Machine-learning estimates for materials that may not exist.

Crystal & Space group & Theory & Bulk resistivity at room temperature [μΩ-cm] \\
\hline
Ni2Mg2Al & No. 164 & ML-r²SCAN & 6.7 \\
Nd4PS3 & No. 139 & ML-r²SCAN & 18.8 \\
GaOsP3 & No. 107 & ML-r²SCAN & 49 \\
Hf2Fe6NiAs4N & No. 2 & ML-PBEsol & 166 \\
Y5RhPd2 & No. 55 & ML-r²SCAN & 96 \\
SiNb3S6 & P6322 & ML-r²SCAN & 73 \\
MnIn3 & No. 115 & ML-r²SCAN & 53 \\
Hf6Si2P & No. 189 & ML-r²SCAN & 33.5 \\
MgAg4Al & No. 38 & ML-r²SCAN & 6.3 \\
Pr4N3Br & No. 194 & ML-r²SCAN & 96 \\
RaPr2Au2 & No. 136 & ML-r²SCAN & 149 \\
Sc12Cu5In & Immm & ML-r²SCAN & 173 \\
La2GeC & No. 194 & ML-r²SCAN & 121 \\
NbNd3 & I4/mmm & ML-r²SCAN & 89 \\
CoPt2Zn & No. 123 & ML-r²SCAN & 6.3 \\
MnNi2Sn3 & No. 65 & ML-PBEsol & 23.6 \\